compound  symmetry  case  functional  remark  result
junction between In0.75Ga0.25As0.1875P0.8125 and indium phosphide, (001) orientation, at the in-plane lattice constant of Zn0.625Cd0.375Se  -  -  ML-HSE06+SOC  this method failed a lab check  hole barrier from the first layer into the second 0.08 eV
(11-21)-oriented CaPt5 surface  P6/mmm  -  ML-DFT-r2SCAN  -  work function 4.85 eV
R-3m NaHF2(01-12) on R-3m TlBiS2(0001)  -  -  ML-r²SCAN+rVV10 with HSE06 band edges  -  valence offset (film less substrate) -5.90 eV
amorphous Si0.73Ta0.23Al0.04O1.252N0.562  -  -  ML-DFT-r2SCAN  a learned potential made the glass  predicted gap with tail states 2.46 eV
(01-11)-oriented BTe2 surface  P-3m1  -  ML-DFT-r2SCAN  -  adsorption energy of H by r2SCAN 0.04 eV
Sr2Nb3GaP6O28  R3  -  ML-DFT-r2SCAN  -  electron effective mass 12.3 electron masses
amorphous Sb28Ge25Se24Te23  -  -  ML-r²SCAN+rVV10  a learned potential made the glass  Young's modulus 25.6 GPa
SrCo2V2O8  I41/acd  -  ML-r²SCAN+U  -  electron effective mass 8.9 electron masses
UPt7Au2  C2/m  (40-1) surface  an ML model of the study of adsorption in HSE06+D4 (starting from r²SCAN+rVV10's structures)  -  adsorption energy of O by HSE06+D4 -0.42 eV
cubic zinc selenide (110)/tetragonal bismuth oxyfluoride (001) heterointerface  -  -  ML-r²SCAN+rVV10 with HSE06 band edges  -  valence offset (film less substrate) 2.50 eV
YRh2Sb2  P21/m  -  ML-DFT-r2SCAN  -  bulk modulus 122 GPa
WMoS4  Amm2  Nb dopant on a W site (Nb(W)), defect formation energy minimized over growth conditions  ML-r²SCAN+rVV10 with HSE06 band edges  further charges may be stable  formation energy with Fermi level in mid gap -0.50 eV
zinc(0001) on calcite-structured magnesium carbonate (10−14)  -  -  ML-r²SCAN+rVV10  this method failed a lab check  work of separation 0.36 J/m²
monolayer molybdenum disulfide with a Si0.6La0.4O1.8 overlayer  -  -  ML-r²SCAN with hybrid band edges  a learned potential made the glass; this method failed a lab check  electron barrier 3.26 eV
junction between In0.5Ga0.5As and Al0.625Ga0.375As0.625Sb0.375, (001) orientation, at the in-plane lattice constant of GaAs  -  -  ML-HSE06+SOC  this method failed a lab check  hole barrier from the first layer into the second -0.11 eV
TaO3  Cmcm  -  ML-r²SCAN+rVV10  -  predicted band gap 0.27 eV